Estimates, from a fitted model

For each compound: ML-estimated coefficient of thermal conductivity [W/(m K)]; ML-estimated Debye temperature θ_D [kelvins]
Sr3.8Ca0.2PtO6 | 1.95, 380
Mg2Ge0.3Si0.7 | 3.99, 540
NbCoGe | 7.4, 470
KDy(WO4)2 | 2.89, 320
AgCr1.79Sn0.21S4 (Fd-3m) | 1.50, 250
Ca0.958Sr0.05Mg0.984Fe0.005Mn0.003C2O6 (R-3) | 5.3, 570
Ho1.98La0.02O3 | 7.6, 390
Tb6Pt2Ru | 1.89, 180
Zr0.4Ti0.6CoSb | 13.0, 400
Re2Te7 (Pbca) | 2.41, 150
Li6NiCO6 | 2.45, 600
CrPdSi | 5.6, 370
Ba3AlAs2.7Sb0.3 | 0.84, 210
CsAgI2 | 0.262, 99
LuO3In | 11.8, 400
Ba0.02Sr0.98ZnSi | 3.33, 330
SiTe5 | 2.53, 140
Ho2Er2Tm2Ge6O21 | 2.91, 420
O2PrRb | 2.57, 320
Na3VO4 | 2.62, 430
LiHoZn4Ge3 | 9.7, 350
RbGd(MoO4)2 | 2.42, 280
Fe1.0025Ru0.0205Sb | 4.04, 320
KH8S4F | 1.23, 220
InSbS (Pnna) | 1.94, 190
Er2ZnTe4 (Fd-3m) | 1.25, 180
SnPdSe4 (C2/m) | 4.13, 190
TbAgS2 | 0.98, 230
In3Re3P7 | 7.1, 310
Mg2Ge0.67Si0.33 | 3.85, 500
Ga2Co | 34.8, 410
PtCoSb | 14.3, 250